- Sc5Si2Po2 in Cmce, #64: ML-DFT (r2SCAN) predicted energy band gap 0.00 eV
- Na2TiF4 in Pbam, #55: ML-r2SCAN+U (remark: without LO-TO splitting) highest Γ-point phonon frequency 470 cm-1
- La4Al2Ga2Fe3Rh4 in P4/mbm, #127: ML-DFT (r2SCAN) (remark: without LO-TO splitting) highest Γ-point phonon frequency 299 cm-1
- Sr2Ti4O9H2 in C2/m, #12, at 300 K: ML-DFT (r2SCAN) lattice contribution to thermal conductivity in the isotopically pure limit 3.4 W m⁻¹ K⁻¹
- Sc3Al2Ga3N8 in Pm, #6: ML-DFT (r2SCAN) electron effective mass m* 0.57 m₀
- film of PrB6(111) [Pm-3m] on AgScO2(0001) [R-3m]: ML-r2SCAN+rVV10 (remark: this method failed a lab check) interfacial work of separation 1.70 J m-2
- BaAg4As3 in P4/mmm, #123: ML-DFT (r2SCAN) formation energy -0.33 eV atom⁻¹
- BaNb2O6 in Pbam, (010) surface, from the bulk band edges: ML-hybrid DFT (HSE06) ionization energy 6.49 eV
- Y3Ge5 on Cd2SeTe(110): ML-DFT (r2SCAN) specific interfacial energy -0.50 J m-2
- KNb4AlC2O2(111) in P63/mmc, #194: ML-DFT (r2SCAN) work function φ 3.00 eV
- MgZr4MnSnO12 in Pbam, #55: ML-r2SCAN+U shear modulus 78 GPa
- Ca16SnV15O48(10-14) in R-3, #148: ML-RPBE RPBE adsorption energy of H -0.44 eV